Neural-network predictions for possibly hypothetical materials:

Calculations on V4Mo5Cr (P4/mmm) with ML-DFT-r2SCAN yield an imaginary dielectric function ε$_2$ (interband only) at 3 eV of 24.5. With ML-r2SCAN+rVV10, we obtain for La$_6$As$_3$P$_2$O (I4mm) an imaginary dielectric function ε$_2$ (interband only) at 3 eV of 8.3. Calculations on ordered GeSe$_{0.8}$S$_{0.2}$ (C2/m) with ML-DFT-r2SCAN yield an imaginary dielectric function ε$_2$ (interband only) at 3 eV of 22.6. With ML-r2SCAN+rVV10, we obtain for InNi$_2$Sb$_3$ (P$\bar{6}$m2) an imaginary dielectric function ε$_2$ (interband only) at 3 eV of 14.2.